A fitted model's guesses for possibly hypothetical materials (not simulated directly):

monoclinic FeAuAs6 (#12) by ML-DFT-r2SCAN → cohesive energy per atom with spin-orbit coupling (SOC) 3.23 eV atom⁻¹
Ca3AuF3Sn2 (P-62m) by ML-DFT-r2SCAN → cohesive energy per atom with spin-orbit coupling (SOC) 4.43 eV atom⁻¹
monoclinic Mn2TiSe6 (#12) by ML-r2SCAN+rVV10 → cohesive energy per atom with spin-orbit coupling (SOC) 3.95 eV atom⁻¹
hexagonal MnZn6Pt (#187) by ML-DFT-r2SCAN → cohesive energy per atom with spin-orbit coupling (SOC) 2.36 eV atom⁻¹
hexagonal ZrCo6Si4 (#187) by ML-DFT-r2SCAN → cohesive energy per atom with spin-orbit coupling (SOC) 5.23 eV atom⁻¹
Nb3MoB4 (Fmmm) by ML-DFT-r2SCAN → cohesive energy per atom with spin-orbit coupling (SOC) 6.99 eV atom⁻¹
monoclinic CaAg2Al3 (#12) by ML-DFT-r2SCAN → cohesive energy per atom with spin-orbit coupling (SOC) 3.34 eV atom⁻¹
monoclinic Tl3Y2ScS6 (#12) by ML-r2SCAN+rVV10 → cohesive energy per atom with spin-orbit coupling (SOC) 4.71 eV atom⁻¹
cubic Sr4Sb6O19 (#197) by ML-DFT-r2SCAN → cohesive energy per atom with spin-orbit coupling (SOC) 4.76 eV atom⁻¹
Mg4Ga4Sn (I4/mmm) by ML-DFT-r2SCAN → cohesive energy per atom with spin-orbit coupling (SOC) 2.37 eV atom⁻¹
hexagonal TaMnSiAs3Pt7Rh6 (#187) by ML-DFT-r2SCAN → cohesive energy per atom with spin-orbit coupling (SOC) 5.30 eV atom⁻¹
monoclinic Ba2BiNiO6 (#12) by ML-DFT-r2SCAN → cohesive energy per atom with spin-orbit coupling (SOC) 4.58 eV atom⁻¹
cubic Ca3LaAs4IrPt8Rh3 (#215) by ML-DFT-r2SCAN → cohesive energy per atom with spin-orbit coupling (SOC) 5.00 eV atom⁻¹
Sr2NiAgAs4 (Amm2) by ML-DFT-r2SCAN → cohesive energy per atom with spin-orbit coupling (SOC) 3.53 eV atom⁻¹
Ba4Au2Y5 (F-43m) by ML-DFT-r2SCAN → cohesive energy per atom with spin-orbit coupling (SOC) 3.47 eV atom⁻¹
rhombohedral Bi2GaSnTe6 (#166) by ML-r2SCAN+rVV10 → cohesive energy per atom with spin-orbit coupling (SOC) 2.58 eV atom⁻¹
tetragonal YIn2SnP (#129) by ML-DFT-r2SCAN → cohesive energy per atom with spin-orbit coupling (SOC) 3.54 eV atom⁻¹
tetragonal Ra3Fe2O5Te (#123) by ML-DFT-r2SCAN → cohesive energy per atom with spin-orbit coupling (SOC) 4.88 eV atom⁻¹
monoclinic ordered Ta0.5Nb0.5GeAs3 (#10) by ML-r2SCAN+rVV10 → cohesive energy per atom with spin-orbit coupling (SOC) 4.37 eV atom⁻¹
hexagonal Sc5InSn3 (#193) by ML-DFT-r2SCAN → cohesive energy per atom with spin-orbit coupling (SOC) 4.14 eV atom⁻¹
orthorhombic La12In5Sn6Pd4 (#69) by ML-DFT-r2SCAN → cohesive energy per atom with spin-orbit coupling (SOC) 4.30 eV atom⁻¹
BaNiCuAs2 (I-4m2) by ML-DFT-r2SCAN → cohesive energy per atom with spin-orbit coupling (SOC) 3.94 eV atom⁻¹
Cs4USe4 (I-42m) by ML-r2SCAN+rVV10 → cohesive energy per atom with spin-orbit coupling (SOC) 3.53 eV atom⁻¹
tetragonal ordered Hf0.5Ti2.5Mn2 (#123) by ML-DFT-r2SCAN → cohesive energy per atom with spin-orbit coupling (SOC) 4.29 eV atom⁻¹
Mg13Ti5O12N6 (C2/m) by ML-DFT-r2SCAN → cohesive energy per atom with spin-orbit coupling (SOC) 5.53 eV atom⁻¹
orthorhombic U5Ga2As2 (#64) by ML-DFT-r2SCAN → cohesive energy per atom with spin-orbit coupling (SOC) 4.72 eV atom⁻¹
hexagonal CaRh3GaIn (#187) by ML-DFT-r2SCAN → cohesive energy per atom with spin-orbit coupling (SOC) 4.38 eV atom⁻¹
monoclinic Cd2MoCO3F3 (#15) by ML-DFT-r2SCAN → cohesive energy per atom with spin-orbit coupling (SOC) 4.58 eV atom⁻¹
orthorhombic AgGaHfO4 (#74) by ML-DFT-r2SCAN → cohesive energy per atom with spin-orbit coupling (SOC) 5.58 eV atom⁻¹
Ca2Pd5Au5 (Pmmm) by ML-DFT-r2SCAN → cohesive energy per atom with spin-orbit coupling (SOC) 4.06 eV atom⁻¹
tetragonal CaTi4Ir5 (#123) by ML-DFT-r2SCAN → cohesive energy per atom with spin-orbit coupling (SOC) 6.13 eV atom⁻¹
Tm2Sc4Si9Ir3 (R-3m) by ML-DFT-r2SCAN → cohesive energy per atom with spin-orbit coupling (SOC) 5.66 eV atom⁻¹